These calculated values have been blurred a little, so none is exact

{"formula": "diamond cubic silicon", "sg": "No. 227", "case": "Ga substitutional paired with a Sb substitutional", "xc": "approximate hybrid DFT (HSE06)", "E_bind (isolated defects minus complex) for Fermi level in the middle of the gap [eV]": 0.84}
{"formula": "o-hafnium oxide", "sg": "No. 29", "case": "N atom occupying an O lattice site paired with a Ta atom occupying a Hf lattice site", "xc": "approximate hybrid DFT (HSE06)", "remark": "some electrons of N_O–Ta_Hf(-6) may be the host's own; N_O–Ta_Hf(-6) may not be converged; some electrons of Ta_Hf(-5) may be the host's own; Ta_Hf(-5) may not be converged", "E_bind (isolated defects minus complex) for N(O)^1- + Ta(Hf)^5- → (N(O)-Ta(Hf))^6- [eV]": -0.33}
{"formula": "4H-silicon carbide", "sg": "No. 186", "case": "Ga atom occupying a Si lattice site paired with O in an interstitial position", "xc": "approximate hybrid DFT (HSE06)", "E_bind (isolated defects minus complex) for Ga(Si)^0 + O(i)^1+ → (Ga(Si)-O(i))^1+ [eV]": 1.44}
{"formula": "α-alumina", "case": "N atom occupying an O lattice site paired with an Y atom occupying an Al lattice site", "xc": "approximate hybrid DFT (HSE06)", "E_bind (isolated defects minus complex) for N(O)^0 + Y(Al)^0 → (N(O)-Y(Al))^0 [eV]": 0.32}
{"formula": "wurtzite gallium nitride", "case": "Be atom occupying a Ga lattice site paired with a Fe atom occupying a Ga lattice site", "xc": "approximate hybrid DFT (HSE06)", "E_bind (isolated defects minus complex) for neutral pair from neutral constituents [eV]": 0.53}